Estimates, from a fitted model

For each compound: ML-estimated Debye characteristic temperature [kelvin]; ML-estimated volume per atom [Å³]; ML-estimated thermal conductivity k [W m⁻¹ K⁻¹]; ML-estimated Hill shear modulus [GPa]
NaSbNi 234, 22, 15.2, 19.8
Na3CoSe3 202, 24, 1.04, 10.6
La3(B3Pt4)2 309, 14.8, 20.8, 71
Nb20.4Ru5.7Ge2.925Ga0.975 392, 16.6, 10.8, 94
cubic ErRu2Ga20 (Fd-3m) 292, 17.5, 13.6, 42.3
LaP12Ir4 439, 15.9, 7.9, 100
In0.9Tl0.1F3 255, 14.5, 3.45, 20.2
Sc0.5In0.5 264, 23, 30.6, 29.5
Zr5FeSb2 303, 21, 6.9, 62
NbAlFe2 578, 13.0, 19.9, 139
LaIrB3 422, 12.6, 13.0, 106
orthorhombic KZnH3N2 (Pnma) 351, 12.4, 2.57, 17.9
CdPt3C6H9 229, 10.8, 2.72, 12.4
CaPtPb0.9Sb0.1 180, 23, 13.6, 24.4
Na3MoN3 389, 15.2, 4.07, 26.9
LaTa2Mo 191, 21, 12.8, 37.3